Estimates, from a fitted model

For each compound: ML-estimated ΔH_f [eV/at.]; ML-estimated bulk modulus [GPa]; ML-estimated heat conductivity [W/(m K)]; ML-estimated isotropic shear modulus [GPa]
AgIO2F2, -0.85 27 0.429 9.6
Y3Pd2, -0.77 71 2.50 13.4
CrIn3I9Cl3, -0.75 13 0.51 6.6
CaMoF6, -3.20 18 2.60 14.6
Sr2PI (R-3m), -1.63 32 1.67 19.9
InIr, -0.20 180 33.7 49.5
BaLa2Se4, -2.31 55 1.07 27.4
Ta3Pb, 0.02 160 10.5 46.5
YbOs2, -0.23 210 10.3 68
CaBaSi2O6, -3.39 80 2.00 45.6
NaCdN, -0.01 72 5.8 39.8
potassium hexachlorohafnate(IV) (K2HfCl6), -2.27 16 1.06 8.5
Ir5Au2, 0.19 290 69 125
Cr3Pd, 0.03 190 6.8 74
Li3Ba3Zn6B7N14, -0.87 80 2.51 42.2
TePbS3, -0.22 32 0.73 15.9